{"formula": "a-Ge0.53Te0.27Se0.2", "xc": "ML-HSE06", "remark": "a learned potential made the glass", "predicted energy gap excluding band tails [eV]": 1.40}
{"formula": "(21-1) triclinic Ba2In3Ag3B4Se18 surface", "sg": "P1", "xc": "ML-r²SCAN+rVV10", "surface energy per unit area [J m-2]": 0.42}
{"formula": "monoclinic CsSrTiTaO6", "sg": "Pc", "xc": "ML-r2SCAN", "ΔE_f [eV atom⁻¹]": -3.14}
{"formula": "crystalline Ta3Pd on amorphous Al2O3", "xc": "ML-r2SCAN", "remark": "a learned potential made the glass; this method failed a lab check", "effective work function (EWF) [eV]": 4.09}
{"formula": "triclinic Fe5Bi3SbO14", "sg": "P-1", "xc": "ML-r²SCAN+U and PBEsol+U", "static ε_r": 31.0}
{"formula": "triclinic YbY3TlSb3Se11", "sg": "P-1", "xc": "ML-r²SCAN+rVV10", "electron effective mass [mₑ]": 8.4}
{"formula": "TiN(001) on BaSO4(001) (baryte structure)", "xc": "ML-r²SCAN+rVV10 with HSE06 band edges", "Schottky barrier height for electrons [eV]": 2.44}
{"formula": "(11-20) rhombohedral YSc2MgPt4 surface", "sg": "R-3m", "xc": "ML-r2SCAN", "work function φ [eV]": 3.66}
{"formula": "a-Ge0.14Si0.3Sb0.23Se0.33", "xc": "ML-r²SCAN+rVV10", "remark": "a learned potential made the glass", "formation energy E_f [eV atom⁻¹]": -0.05}
{"formula": "hexagonal Sr3(BO3)P", "sg": "P6_3/mmc", "case": "point defect Li(Sr), under the most favorable growth conditions for the defect", "xc": "ML-r²SCAN with HSE06 band edges", "remark": "further charges may be stable", "energy of defect formation with the Fermi level at the gap centre [eV]": 0.67}
{"formula": "hexagonal Ra2Be2CdSe4S", "sg": "P6_3", "xc": "ML-G0W0 with spin-orbit coupling", "predicted band gap E_g [eV]": 3.52}
{"formula": "trigonal SrMg2Bi2(10-11) on a cubic ZnS(110) substrate", "xc": "ML-r²SCAN+rVV10", "remark": "this method failed a lab check", "work of separation [J m-2]": 0.44}